Q: What does ML-r2SCAN+rVV10 give for Pt(111) on Ta-ended Ta2N(10−11) (ε-Fe2N structure) (remark: this method failed a lab check)?
A: The work of separation is 5.73 J/m2.

Q: What does ML-r2SCAN with hybrid band edges give for GaN covered by P0.9Pr0.1O2.4 (remark: a learned potential made the glass; this method failed a lab check; 4f levels left out)?
A: The conduction band discontinuity (barrier for electrons) is 4.82 eV.

Q: What does ML-r2SCAN give for the Ag host with Tc solute at T = 400 K?
A: The grain boundary segregation free energy is -0.04 eV.

Task: estimate the ML-HSE06 result for NaLi2TlCd4Co2S8 (P-3m1).
Answer: estimated VBM–CBM gap 2.13 eV